ML estimates (not first-principles results):

We ran ML-DFT-r2SCAN on Ba3SrAu in No. 8 and found that its B0 is 12.0 GPa. When Ba4Ca2AcAgHf8O24 in No. 6 is calculated with ML-DFT-r2SCAN, the B0 is 165 GPa.